Neural-network predictions for materials that may not exist.

| compound | space group | functional | result |
|---|---|---|---|
| RuTa2O7F | #65 | ML-r²SCAN and HSE06 | ε_∞ 7.56 |
| Th3Sc2Te3P5Se2 | #62 | ML-DFT (r2SCAN) | electronic part of the relative permittivity at the r²SCAN level 14.2 |
| Cs2K2Te2Pd2BrCl5 | #9 | ML-DFT (r2SCAN) | electronic part of the relative permittivity at the r²SCAN level 5.33 |
| EuSrVF6 | #163 | ML-hybrid DFT (HSE06) | ε_∞ 2.29 |
| Cs10Si4Te3 | #1 | ML-hybrid DFT (HSE06) | ε_∞ 4.30 |
| Ga4SiS4 | #82 | ML-HSEsol | ε_∞ 7.02 |
| BaMnTeO6 | #15 | ML-hybrid DFT (HSE06) | ε_∞ 3.81 |
| Ge20Se16SO3 | #36 | ML-DFT (r2SCAN) | electronic part of the relative permittivity at the r²SCAN level 10.4 |
| SrAgP | #109 | ML-DFT (r2SCAN) | ε_∞ 11.2 |
| Cr2Sb2O11 | #155 | ML-DFT (r2SCAN) | electronic part of the relative permittivity at the r²SCAN level 3.79 |
| Sr2YInS5 | #36 | ML-DFT (r2SCAN) | ε_∞ 5.36 |
| Ni2Ge3O8 | #12 | ML-DFT (r2SCAN) | ε_∞ 4.02 |
| CaSr2Si3O9 | #2 | ML-hybrid DFT (HSE06) | ε_∞ 2.66 |
| NaLiCo2O4 | Cm | ML-DFT (r2SCAN) | ε_∞ 5.79 |
| HfFeIrAl | #216 | ML-DFT (r2SCAN) | electronic part of the relative permittivity at the r²SCAN level 27.9 |
| AlTe (aluminium monotelluride) | #42 | ML-DFT (r2SCAN) | electronic part of the relative permittivity at the r²SCAN level 6.85 |
| Mg15BeS16 | #229 | ML-DFT (r2SCAN) | electronic part of the relative permittivity at the r²SCAN level 5.05 |
| TaVMoW2O14 | #15 | ML-HSE06, on the structure from r²SCANh | optical dielectric constant ε_∞ calculated with HSE06 4.50 |
| Li2SiO3 | P-1 | ML-hybrid DFT (HSE06) | ε_∞ 2.46 |
| Ba5Se4S | Immm | ML-hybrid DFT (HSE06) | ε_∞ 4.57 |
| ZnSiSbP | #9 | ML-r²SCAN and r²SCAN+rVV10 | ε_∞ 11.9 |
| NaBePO4 (sodium beryllium phosphate) | #33 | ML-hybrid DFT (HSE06) | ε_∞ 2.36 |
| SrGa4O7 | Pmn21 | ML-hybrid DFT (HSE06) | ε_∞ 3.01 |
| InAsO4 | I41/a | ML-hybrid DFT (HSE06) | ε_∞ 3.81 |
| K2MgGeTe4 | I-42m | ML-DFT (r2SCAN) | ε_∞ 6.22 |
| Pb3Mg3(CrO6)(PO4)2 | #150 | ML-hybrid DFT (HSE06) | ε_∞ 3.46 |
| HgZn3TeSe3 | R3m | ML-DFT (r2SCAN) | electronic part of the relative permittivity at the r²SCAN level 7.96 |
| Na3Nb2F13 | #225 | ML-r²SCAN0 | ε_∞ 1.91 |
| CsFe2Te3 | P-1 | ML-r²SCAN+rVV10 and HSE06 | ε_∞ 7.45 |
| Y6Ni8Ru3O24 | #137 | ML-hybrid DFT (HSE06) | ε_∞ 5.77 |
| HgCdTe2 | #31 | ML-r²SCAN and r²SCAN+rVV10 | ε_∞ 10.3 |
| CdZn3O4 | #121 | ML-DFT (r2SCAN) | electronic part of the relative permittivity at the r²SCAN level 5.03 |